Formula & Method & Remark & Vth change [V] \\
\hline
a-SiO$_2$/a-HfO$_2$ interface with Lu–Sc oxide interlayer (cation ratio 50:50) & ML-r2SCAN meta-GGA & a learned potential made the glass; this method failed a lab check; the HfO2 is largely crystalline & -0.19 \\